{"compound": "amorphous zirconium lanthanum boron oxide (La/(Zr+La+B) = 0.35, B/(Zr+La+B) = 0.2)", "method": "ML-r2SCAN with HSE06's shift", "remark": "a learned potential made the glass; this method failed a lab check", "estimated Tauc bandgap Eg [eV]": 5.31}
{"compound": "Ga3Cu5As3Os18W3", "space_group": "R-3m", "system": "(0001) surface", "method": "ML-r2SCAN", "E_vac − EF [eV]": 4.94}
{"compound": "NaMgTiTaO6", "space_group": "R3, no. 146", "system": "native Ti interstitial (Ti_i)", "method": "ML-r2SCAN with HSE06 band edges", "remark": "further charges may be stable", "charge-state transition level (+/0) referenced to the VBM [eV]": 4.50}
{"compound": "interface of Sr0.5Ca0.5Hf0.75Sn0.25O3 with SrHfO3, pseudomorphic on SrSnO3(001)", "method": "an ML model of a dielectric-dependent hybrid + spin-orbit coupling", "remark": "this method failed a lab check", "valence band discontinuity ΔEv (positive if higher in Sr0.5Ca0.5Hf0.75Sn0.25O3) [eV]": -0.06}
{"compound": "Na6MnTe4", "space_group": "P6_3mc, no. 186", "system": "temperature: 300", "method": "ML-r2SCAN+rVV10", "average LTC at room temperature excluding isotope scattering, from r2SCAN Boltzmann transport calculations [W/m-K]": 0.63}
{"compound": "ScCoPt", "space_group": "Amm2, no. 38", "method": "ML-r2SCAN", "ħω_p [eV]": 2.98}
{"compound": "Pt3ZnSi5", "space_group": "C2/c, no. 15", "method": "ML-r2SCAN", "intraband plasma energy at the r2SCAN level [eV]": 5.15}
{"compound": "CaLa3Pt8", "space_group": "R3m, no. 160", "method": "ML-r2SCAN", "ħω_p [eV]": 3.31}
{"compound": "a-SiZrON (27.8 at.% Si, 11.4 at.% Zr, 25.5 at.% O and 35.3 at.% N)", "method": "ML-r2SCAN+rVV10", "remark": "a learned potential made the glass", "energy of formation ΔEf [eV atom⁻¹]": -1.98}
{"compound": "InAs0.75P0.25/In0.9375Ga0.0625As0.3125P0.6875 on InP(001)", "method": "ML-HSE06 + spin-orbit coupling", "remark": "this method failed a lab check", "valence band discontinuity ΔEv (positive if higher in InAs0.75P0.25) [eV]": 0.27}
{"compound": "PdCrSe3", "space_group": "R-3, no. 148", "method": "ML-HSE06", "estimated band gap [eV]": 0.00}
{"compound": "SrBa3O4", "space_group": "R-3m", "method": "ML-r2SCAN", "electronic dielectric constant": 3.81}